{"compound": "Ni₇CaAs₂", "space_group": "I4/mmm", "method": "ML-DFT (r2SCAN)", "density [g/cc]": 7.41}
{"compound": "Mn₅Na₄Se₁₂", "space_group": "C2", "method": "ML-DFT (r2SCAN)", "maximum local magnetic moment [μ_B]": 3.57}